Rough figures, taken from calculations and perturbed at random.

Note on β-Al0.5Ga1.5O3/β-Al0.75Ga1.25O3 on β-Ga2O3(010): CBM of β-Al0.75Ga1.25O3 relative to β-Al0.5Ga1.5O3 with approximate dielectric-dependent hybrid with spin–orbit coupling is 0.35 eV.
What does approximate r2SCAN with HSE06 band edges give for the Schottky barrier height for holes of germanium(110) contacted by ZrNi3 (remark: this method failed its lab check)? -0.37 eV.
Note that the approximate HSE06 binding energy for neutral defects (> 0 is attractive) for the H_i-Ga_Sn complex in α-tin monoxide is 1.92 eV.
When substitutional Al on the Ga site at the InAs/GaSb(001) interface (1.33 x 10^14 cm^-2) is treated with approximate r2SCAN, the E(solute at interface) − E(solute in bulk GaSb) is 0.0 eV.
Evaluating the E(solute at interface) − E(solute in bulk In0.5Ga0.5As) for substitutional Mg on the Ga or In site at the In0.5Ga0.5As/InP(001) heterointerface (1.43 x 10^14 cm^-2) with approximate HSE06 gives about 0.04 eV.
This section concerns the amorphous zirconia–Mo3Mn interface (remark: a learned potential made the glass), whose unrelaxed work of adhesion in approximate r2SCAN is 2.74 J/m².
